Estimates for ideal, clean interfaces

Calculations on a molybdenum(110) (Im-3m)/ZnPdF6(0001) (R-3) junction with estimated r2SCAN+rVV10 (remark: this method failed a lab check: work of separation) yield an ideal work of separation (W_sep) of 5.16 J/m2. With estimated r2SCAN+rVV10, we obtain for a hafnium oxide (010) (Pbca)/rubidium iodide (110) (Fm-3m) junction an ideal work of separation (W_sep) of 0.53 J/m2. With estimated r2SCAN+rVV10, we obtain for a cesium fluoride (100) (Fm-3m)/thorium disulfide (001) (Pnma) junction an ideal work of separation (W_sep) of 0.86 J/m2. With estimated r2SCAN+rVV10, we obtain for an ytterbium(111) (Fm-3m)/magnesium telluride (10-10) (P63mc) junction (remark: this method failed a lab check: work of separation) an ideal work of separation (W_sep) of 0.87 J/m2. Calculations on a calcium peroxide (001) (I4/mmm)/KInTe2(110) (I4/mcm) junction with estimated r2SCAN+rVV10 yield an ideal work of separation (W_sep) of 0.53 J/m2. Calculations on P-6m2 NbN(10-10) on F-43m AlAs(110) with estimated r2SCAN+rVV10 (remark: this method failed a lab check: work of separation) yield an ideal work of separation (W_sep) of 1.06 J/m2. Calculations on a platinum(111) (Fm-3m)/Cu3Au(110) (Pm-3m) junction with estimated r2SCAN+rVV10 yield an ideal work of separation (W_sep) of 3.54 J/m2. Calculations on a HoRh(110) (Pm-3m)/dysprosium(0001) (P63/mmc) junction with estimated r2SCAN+rVV10 yield an ideal work of separation (W_sep) of 2.44 J/m2. Calculations on a rubidium chloride (100) (Fm-3m)/lanthanum oxyorthosilicate (010) (P21/c) junction with estimated r2SCAN+rVV10 yield an ideal work of separation (W_sep) of 0.49 J/m2. With estimated r2SCAN+rVV10, we obtain for an iron platinum (101) (P4/mmm)/ZrIr3(100) (Pm-3m) junction an ideal work of separation (W_sep) of 4.37 J/m2. With estimated r2SCAN+rVV10, we obtain for layered boron nitride-structured boron nitride (0001) with an antimony(0001) overlayer (remark: this method failed its lab check) a separation work of 0.24 J/m2. Calculations on an ytterbium(110) (Fm-3m)/calcium fluoride (110) (Fm-3m) junction with estimated r2SCAN+rVV10 (remark: this method failed a lab check: work of separation) yield an ideal work of separation (W_sep) of 1.23 J/m2. Calculations on a silicon carbide (110) (F-43m)/yttrium orthoferrite (100) (Pnma) junction with estimated r2SCAN+rVV10 yield an ideal work of separation (W_sep) of 3.51 J/m2. Calculations on an indium bismuthide (001) (P4/nmm)/titanium disilicide (010) (Cmcm) junction with estimated r2SCAN+rVV10 yield an ideal work of separation (W_sep) of 1.28 J/m2. With estimated r2SCAN+rVV10, we obtain for I4/mmm ZrAl3(001) on P63/mmc Ru2B3(10-12) an ideal work of separation (W_sep) of 4.22 J/m2. With estimated r2SCAN+rVV10, we obtain for Fm-3m ZrC(100) on Pna21 BeSiN2(100) (remark: this method failed a lab check: work of separation) an ideal work of separation (W_sep) of 1.79 J/m2. Calculations on a Ti2GaN(0001) (P63/mmc)/ThNi2(0001) (P6/mmm) junction with estimated r2SCAN+rVV10 yield an ideal work of separation (W_sep) of 4.85 J/m2. With estimated r2SCAN+rVV10, we obtain for a molybdenum diphosphide (010) (Cmc21)/zirconium(10-10) (P63/mmc) junction an ideal work of separation (W_sep) of 4.91 J/m2. With estimated r2SCAN+rVV10, we obtain for a magnesium iodide (0001) (P-3m1)/nickel chloride (0001) (R-3m) junction an ideal work of separation (W_sep) of 0.21 J/m2. With estimated r2SCAN+rVV10, we obtain for a sodium chloride (100) (Fm-3m)/ceria(111) (Fm-3m) junction an ideal work of separation (W_sep) of 0.29 J/m2. With estimated r2SCAN+rVV10, we obtain for F-43m CdS(100) on P63/mmc LaSeF(10-10) an ideal work of separation (W_sep) of 0.8 J/m2. With estimated r2SCAN+rVV10, we obtain for Pnnm OsP2(001) on P63/mmc ScAl3C3(0001) an ideal work of separation (W_sep) of 1.9 J/m2. Calculations on a CoSn(10-10) (P6/mmm)/rhodium(100) (Fm-3m) junction with estimated r2SCAN+rVV10 yield an ideal work of separation (W_sep) of 4.45 J/m2. With estimated r2SCAN+rVV10, we obtain for a Cu2HgSiTe4(001) (I-42m)/zirconium silicate (110) (I41/amd) junction an ideal work of separation (W_sep) of 0.35 J/m2.